A fitted model's guesses for possibly hypothetical materials (not first-principles results)

Calculations on Fe5O4 (space group I4/m) with ML-HSE06 yield a predicted band gap of 0.65 eV.
With ML-HSE06, we obtain for Fe10SnMg4O20 (space group I41/a, no. 88) a predicted band gap of 0.90 eV.